Properties predicted by machine learning for known or invented materials

Formula, Symmetry, Theory, Refractive index
Cu₃(SO₄)₂, P1̄, ML-r2SCAN and HSE06, 1.8
β-NiUO₄, -, ML-r2SCAN+rVV10 and HSE06, 2.2